Machine-learning estimates for materials that may not exist (not first-principles results).

amorphous SiO$_2$/HfO$_2$ stack with an oxide layer whose cations are 75% thorium and 25% cerium
functional: ML-DFT (r2SCAN)
remark: a learned potential made the glass; this method failed a lab check; the HfO2 is largely crystalline
shift in threshold voltage: -0.440 V

amorphous SiO2/HfO2 with an oxide layer of 50% In and 50% P
functional: ML-DFT (r2SCAN)
remark: a learned potential made the glass; this method failed a lab check; the HfO2 is largely crystalline
shift in threshold voltage: -0.257 V

amorphous SiO$_2$/HfO$_2$ stack with an oxide layer whose cations are 50% niobium and 50% radium
functional: ML-DFT (r2SCAN)
remark: a learned potential made the glass; this method failed a lab check; the HfO2 is largely crystalline
shift in threshold voltage: -0.772 V

amorphous SiO$_2$/HfO$_2$ stack with an oxide layer whose cations are 50% polonium and 50% strontium
functional: ML-DFT (r2SCAN)
remark: a learned potential made the glass; this method failed a lab check; the HfO2 is largely crystalline
shift in threshold voltage: -1.093 V

amorphous SiO$_2$/HfO$_2$ stack with an oxide layer whose cations are 75% lithium and 25% vanadium
functional: ML-DFT (r2SCAN)
remark: a learned potential made the glass; this method failed a lab check; the HfO2 is largely crystalline
shift in threshold voltage: -0.825 V

amorphous SiO$_2$/HfO$_2$ stack with an oxide layer whose cations are 50% barium and 50% protactinium
functional: ML-DFT (r2SCAN)
remark: a learned potential made the glass; this method failed a lab check; the HfO2 is largely crystalline
shift in threshold voltage: -0.688 V

amorphous SiO$_2$/HfO$_2$ stack with an oxide layer whose cations are 75% strontium and 25% yttrium
functional: ML-DFT (r2SCAN)
remark: a learned potential made the glass; this method failed a lab check; the HfO2 is largely crystalline
shift in threshold voltage: -1.012 V

amorphous SiO$_2$/HfO$_2$ stack with an oxide layer whose cations are 75% silver and 25% vanadium
functional: ML-DFT (r2SCAN)
remark: a learned potential made the glass; this method failed a lab check; the HfO2 is largely crystalline
shift in threshold voltage: -0.843 V

amorphous SiO$_2$/HfO$_2$ stack with an oxide layer whose cations are 75% scandium and 25% titanium
functional: ML-DFT (r2SCAN)
remark: a learned potential made the glass; this method failed a lab check; the HfO2 is largely crystalline
shift in threshold voltage: -0.080 V

amorphous SiO2/HfO2 with an oxide layer of 75% La and 25% Sc
functional: ML-DFT (r2SCAN)
remark: a learned potential made the glass; this method failed a lab check; the HfO2 is largely crystalline
shift in threshold voltage: -0.540 V

amorphous SiO$_2$/HfO$_2$ stack with an oxide layer whose cations are 75% beryllium and 25% polonium
functional: ML-DFT (r2SCAN)
remark: a learned potential made the glass; this method failed a lab check; the HfO2 is largely crystalline
shift in threshold voltage: -0.409 V

amorphous SiO$_2$/HfO$_2$ stack with an oxide layer whose cations are 50% magnesium and 50% vanadium
functional: ML-DFT (r2SCAN)
remark: a learned potential made the glass; this method failed a lab check; the HfO2 is largely crystalline
shift in threshold voltage: -0.202 V

amorphous SiO$_2$–HfO$_2$ dielectric stack whose tin oxide interlayer contains 3.6×10¹⁴ cations per square centimetre
functional: ML-DFT (r2SCAN)
remark: a learned potential made the glass; this method failed a lab check; the HfO2 is largely crystalline
shift in threshold voltage: -0.016 V

amorphous SiO$_2$/HfO$_2$ stack with an oxide layer whose cations are 75% boron and 25% titanium
functional: ML-DFT (r2SCAN)
remark: a learned potential made the glass; this method failed a lab check; the HfO2 is largely crystalline
shift in threshold voltage: -0.097 V

amorphous SiO2/HfO2 with an oxide layer of 75% Ta and 25% Po
functional: ML-DFT (r2SCAN)
remark: a learned potential made the glass; this method failed a lab check; the HfO2 is largely crystalline
shift in threshold voltage: -0.675 V

amorphous SiO$_2$/HfO$_2$ stack with an oxide layer whose cations are 75% rubidium and 25% tantalum
functional: ML-DFT (r2SCAN)
remark: a learned potential made the glass; this method failed a lab check; the HfO2 is largely crystalline
shift in threshold voltage: -1.589 V

amorphous SiO$_2$/HfO$_2$ stack with an oxide layer whose cations are 75% germanium and 25% promethium
functional: ML-DFT (r2SCAN)
remark: a learned potential made the glass; this method failed a lab check; the HfO2 is largely crystalline
shift in threshold voltage: -0.183 V

amorphous SiO$_2$/HfO$_2$ stack with an oxide layer whose cations are 75% protactinium and 25% titanium
functional: ML-DFT (r2SCAN)
remark: a learned potential made the glass; this method failed a lab check; the HfO2 is largely crystalline
shift in threshold voltage: -0.179 V

amorphous SiO2/HfO2 with an oxide layer of 50% Lu and 50% Ga
functional: ML-DFT (r2SCAN)
remark: a learned potential made the glass; this method failed a lab check; the HfO2 is largely crystalline
shift in threshold voltage: -0.083 V

amorphous SiO2/HfO2 with an oxide layer of 50% B and 50% Ca, at 10.9×10¹⁴ cations/cm²
functional: ML-DFT (r2SCAN)
remark: a learned potential made the glass; this method failed a lab check; the HfO2 is largely crystalline
shift in threshold voltage: -0.605 V

amorphous SiO$_2$/HfO$_2$ stack with an oxide layer whose cations are 50% molybdenum and 50% yttrium
functional: ML-DFT (r2SCAN)
remark: a learned potential made the glass; this method failed a lab check; the HfO2 is largely crystalline
shift in threshold voltage: -0.257 V

amorphous SiO$_2$–HfO$_2$ dielectric stack whose thorium oxide interlayer contains 3.6×10¹⁴ cations per square centimetre
functional: ML-DFT (r2SCAN)
remark: a learned potential made the glass; this method failed a lab check; the HfO2 is largely crystalline
shift in threshold voltage: -0.413 V

amorphous SiO2/HfO2 with an oxide layer of 50% Nb and 50% Ti
functional: ML-DFT (r2SCAN)
remark: a learned potential made the glass; this method failed a lab check; the HfO2 is largely crystalline
shift in threshold voltage: -0.164 V

amorphous SiO$_2$/HfO$_2$ stack with an oxide layer whose cations are 75% ytterbium and 25% sodium
functional: ML-DFT (r2SCAN)
remark: a learned potential made the glass; this method failed a lab check; the HfO2 is largely crystalline
shift in threshold voltage: -0.715 V

amorphous SiO$_2$/HfO$_2$ stack with an oxide layer whose cations are 50% barium and 50% gadolinium
functional: ML-DFT (r2SCAN)
remark: a learned potential made the glass; this method failed a lab check; the HfO2 is largely crystalline
shift in threshold voltage: -0.970 V

amorphous SiO$_2$/HfO$_2$ stack with an oxide layer whose cations are 75% beryllium and 25% magnesium
functional: ML-DFT (r2SCAN)
remark: a learned potential made the glass; this method failed a lab check; the HfO2 is largely crystalline
shift in threshold voltage: -0.029 V

amorphous SiO2/HfO2 with an oxide layer of 75% Ac and 25% Eu
functional: ML-DFT (r2SCAN)
remark: a learned potential made the glass; this method failed a lab check; the HfO2 is largely crystalline
shift in threshold voltage: -0.587 V

amorphous SiO2/HfO2 with an oxide layer of 75% Ga and 25% Ca
functional: ML-DFT (r2SCAN)
remark: a learned potential made the glass; this method failed a lab check; the HfO2 is largely crystalline
shift in threshold voltage: -0.215 V

amorphous SiO$_2$/HfO$_2$ stack with an oxide layer whose cations are 75% lutetium and 25% boron
functional: ML-DFT (r2SCAN)
remark: a learned potential made the glass; this method failed a lab check; the HfO2 is largely crystalline
shift in threshold voltage: -0.204 V

amorphous SiO$_2$/HfO$_2$ stack with an oxide layer whose cations are 50% aluminum and 50% tin
functional: ML-DFT (r2SCAN)
remark: a learned potential made the glass; this method failed a lab check; the HfO2 is largely crystalline
shift in threshold voltage: 0.047 V

amorphous SiO$_2$/HfO$_2$ stack with an oxide layer whose cations are 75% titanium and 25% lanthanum
functional: ML-DFT (r2SCAN)
remark: a learned potential made the glass; this method failed a lab check; the HfO2 is largely crystalline
shift in threshold voltage: -0.219 V

amorphous SiO$_2$/HfO$_2$ stack with an oxide layer whose cations are 75% bismuth and 25% niobium
functional: ML-DFT (r2SCAN)
remark: a learned potential made the glass; this method failed a lab check; the HfO2 is largely crystalline
shift in threshold voltage: -0.576 V